The following values are all machine-learning estimates of the named functional's results, rather than calculations or measurements. Some random noise has been added.

Property: relaxed work of separation (cost per unit area of detaching the film, with the impurity on the more favourable face); system: an interface holding 9.4 oxygen atoms per square nanometre between Ba(110) and MoC(10-10) (remark: not checked against measurements); estimated r²SCAN value: 0.27 J m⁻².
Using estimated HSE06, we find that the complex binding energy (isolated defects minus complex) for neutral pair from neutral constituents for a complex of substitutional Ru and substitutional Cd in germanium is 0.1 eV.
The relaxed work of adhesion obtained with estimated r2SCAN+rVV10 for a layer of Pd(111) on a substrate of ZnO(11-20) with chlorine at 4.6 atoms per nm² sandwiched between them (remark: this method failed a lab check: a work of adhesion's change between two substrates) is 0.62 J m⁻².
With the estimated HSE06 functional, the binding energy of the complex (positive if bound) for neutral pair from neutral constituents for the Ni_i–Al_Ga pair in AsGa works out to 0.69 eV.
Result for a single carbon interstitial at an interface site in the Er3Si5 (AlB2 type with ordered vacancies)/Ge(001) stack (remark: an idealized interface), estimated r²SCAN level, best-site segregation energy (interface minus semiconductor interior): -3.0 eV.
We consider interstitial Au next to interstitial Fe in diamond-cubic Ge (Fd-3m), for which the estimated HSE06 binding energy (positive if they attract) (between neutral defects) is about 0.79 eV.
Within the estimated r2SCAN+rVV10 approximation, the relaxed separation energy per unit area for an interface holding 0.89 ML of magnesium between Au(001) and HfSiO4(100) (remark: this method failed a lab check: a work of adhesion's change between two substrates) takes the value 1.53 J m⁻².
As for a B(Si)-Nbᵢ pair in zinc-blende Si₀.₅Ge₀.₅ (ordered alloy), the association energy (positive means attraction) for neutral defects with estimated HSE06 comes out at about 1.4 eV.
At the estimated HSE06 level, the binding energy (positive if bound) for neutral pair from neutral constituents for Bi at a substitutional site adjacent to an interstitial Na atom in diamond cubic silicon is 0.7 eV.
The segregation energy per atom (most stable interface position minus a position inside the semiconductor) obtained with estimated r²SCAN for aluminum on a host lattice site at the Si(001) face beneath a layer of a-Ho2Si2O7 (remark: an idealized interface; a learned potential made the glass) is -0.8 eV.
The short answer is that the estimated HSE06 binding energy Eb for neutral defects (isolated defects minus complex) for interstitial N next to interstitial S in zinc-blende AlAs (F-43m) is 0.6 eV.
Entry for Pd(111) on BeAl2O4(100) with 9.7e14 atoms/cm² of chlorine trapped beneath the film (remark: not checked against measurements): estimated r²SCAN relaxed work of separation (impurity left on the energetically preferred surface) = about 0.6 J m⁻².
With the estimated HSE06 functional, the pairing energy for neutral defects (positive if bound) for the Cu_Al-Ru_Al complex in θ-alumina (C2/m) works out to 0.93 eV.
We report the estimated r²SCAN interfacial work of separation for the Au(111)/AlF3(01-12) interface after the addition of 4.2e14 atoms/cm² of nitrogen (remark: not checked against measurements) as 0.2 J m⁻².
Estimated r²SCAN puts the interfacial work of separation (both surfaces relaxed, impurity retained by the one that binds it more strongly) for the Au(111)/W2C(111) boundary decorated with 10.2 fluorine atoms per square nanometre (remark: not checked against measurements) at 0.3 J m⁻².
Q: What is the estimated r²SCAN segregation energy (dopant energy at the best interface site minus that inside the semiconductor) for one nickel atom in an interstitial position at the interface between a-AlO1.29N0.14 and Si(001) (remark: an idealized interface; a learned potential made the glass)? A: -0.1 eV.
Question: For an interface holding an amount of carbon equivalent to 2/3 ML between Au(001) and PtCoO2(01-12) (remark: this method has passed no lab check, and failed one on pairs that react), what is the work of adhesion (energy per area to part the interface into relaxed surfaces, leaving the impurity where the energy is lower) in estimated r2SCAN+rVV10? Answer: about 0.47 J m⁻².
With the estimated HSE06 functional, the pair stabilization energy (energy saved by combining two neutral defects into a neutral complex) for the carbon adatom paired with palladium on the W sublattice at nearest-neighbour distance in WSe2 monolayer works out to about 1.74 eV.
